Update: RhCs18Br3O9 ML-estimated band gap is 0.10 electron volts.

Update: InHg4As0.67Br5.33 ML-estimated band gap is 2.37 electron volts.